## melt-quenched amorphous Al₀.₅₁Zr₀.₃₁Nb₀.₁₈O₁.₈₄
ML-r²SCAN+rVV10 results
remark: a learned potential made the glass
density: 4.4 g/cm³

## amorphous Na38Hf43Se19
ML-r²SCAN+rVV10 results
remark: a learned potential made the glass
density: 6.7 g/cm³

## melt-quenched amorphous Ga₀.₄₁Se₀.₃Ge₀.₂₉
ML-r²SCAN+rVV10 results
remark: a learned potential made the glass
density: 5.1 g/cm³

## melt-quenched amorphous silicon yttrium oxynitride (Y/(Si+Y) = 0.22, N/(N+O) = 0.6)
ML-r²SCAN+rVV10 results
remark: a learned potential made the glass
density: 3.5 g/cm³

## amorphous Ge40In11Se27Te22
ML-r²SCAN+rVV10 results
remark: a learned potential made the glass
density: 5.3 g/cm³

## amorphous Sc51Zr49 oxide
ML-r²SCAN+rVV10 results
remark: a learned potential made the glass
density: 4.8 g/cm³

## amorphous Li51Mg28Y11Si10 oxide
ML-r²SCAN+rVV10 results
remark: a learned potential made the glass
density: 3.0 g/cm³

## melt-quenched amorphous Sn₀.₅₈In₀.₂₄Si₀.₁₈O₁.₈₈
ML-r²SCAN+rVV10 results
remark: a learned potential made the glass
density: 5.9 g/cm³

## melt-quenched amorphous yttrium oxynitride (N/(N+O) = 0.19)
ML-r²SCAN+rVV10 results
remark: a learned potential made the glass
density: 5.0 g/cm³

## a-Fe₀.₅₇Ta₀.₃₂C₀.₁₁
ML-r2SCAN results
remark: a learned potential made the glass
density: 11.6 g/cm³

## amorphous Hf73Ta19Zr8 oxide
ML-r²SCAN+rVV10 results
remark: a learned potential made the glass
density: 8.9 g/cm³

## amorphous Si80Mo13Hf7 oxynitride with 59% N
ML-r²SCAN+rVV10 results
remark: a learned potential made the glass
density: 3.8 g/cm³

## amorphous Si83Zn14Ti3 oxide
ML-r²SCAN+rVV10 results
remark: a learned potential made the glass
density: 2.5 g/cm³

## amorphous Zr61Co39 oxide
ML-r²SCAN+rVV10 results
remark: a learned potential made the glass
density: 5.6 g/cm³

## amorphous Se55Zn39Sn6 oxide
ML-r²SCAN+rVV10 results
remark: a learned potential made the glass
density: 4.7 g/cm³

## amorphous Co54B28Hf18
ML-r2SCAN results
remark: a learned potential made the glass
density: 10.2 g/cm³

## amorphous La62Ca23Mo6Ir9
ML-r2SCAN results
remark: a learned potential made the glass
density: 5.6 g/cm³

## amorphous Ge41Sb26Se33
ML-r²SCAN+rVV10 results
remark: a learned potential made the glass
density: 5.2 g/cm³

## a-Fe₀.₄₅Sr₀.₃₁B₀.₁₇Ge₀.₀₇
ML-r2SCAN results
remark: a learned potential made the glass
density: 4.6 g/cm³

## melt-quenched amorphous Te₀.₆₂Se₀.₂₅Ge₀.₀₇Sb₀.₀₆
ML-r²SCAN+rVV10 results
remark: a learned potential made the glass
density: 5.4 g/cm³

## amorphous Sn35Si3Se62
ML-r²SCAN+rVV10 results
remark: a learned potential made the glass
density: 5.1 g/cm³

## melt-quenched amorphous Zn₀.₄Ge₀.₃₁Zr₀.₂₉O₁.₆
ML-r²SCAN+rVV10 results
remark: a learned potential made the glass
density: 5.1 g/cm³

## melt-quenched amorphous Si₀.₅₆Ti₀.₂₃P₀.₁₄Zr₀.₀₇O₂.₀₇
ML-r²SCAN+rVV10 results
remark: a learned potential made the glass
density: 2.7 g/cm³

## melt-quenched amorphous Ti₀.₄₅Zr₀.₃₈Hf₀.₀₉Sc₀.₀₈O₁.₉₆
ML-r²SCAN+rVV10 results
remark: a learned potential made the glass
density: 5.1 g/cm³